Estimates, from a fitted model

# ML-estimated ΔH_f [eV atom⁻¹]; ML-estimated bulk modulus K [GPa]; ML-estimated highest zone-centre phonon frequency [cm-1]; ML-estimated Debye temperature [K]; ML-estimated Young's modulus [GPa]
Sm3GaAu3 | -0.82 83 172 189 78
Er₂H | -0.44 60 620 237 80
Rb₂As₃PbF₂₁ | -2.35 13.4 762 178 19.1
I2O7 | -0.14 28.2 910 275 58
MgGa₂H₈ | 0.00 11.8 2115 273 19.2
YIO | -3.02 37.8 524 223 57
Zr5Re3 | -0.28 165 262 273 145
PtRb₂I₄ | -1.08 10.2 182 104 13.7
Al3Si | -0.02 79 342 433 85
Mg5NiO6 | -2.77 164 562 858 297
Yb4TaCdNiMo5 | -0.11 113 291 236 117
Sr3N2 [Ia-3] | -0.69 61 427 287 68
Ag2FeSnSe4 | -0.31 48.0 237 179 40.2
ZnCs₂H₄ [Pnma, #62] | -0.33 12.0 1534 169 19.4
TiCo₂Sb | -0.46 167 244 364 180
Rb2MnBi2S5 | -0.84 30.9 292 194 44.3
AlBeB | -0.16 136 757 991 276
Na2TiO3 | -2.68 65 766 469 89
CoSr₂SeO₆ | -2.13 130 762 401 129
CoFe₂S₄ | -0.56 79 378 371 99
NaYbBr4 | -2.01 17.2 206 143 22.4
FeGd₂Te₄ | -1.17 43.4 196 187 57
Si₆Rh | -0.17 125 465 500 156
rock-salt ScO | -3.18 179 442 669 271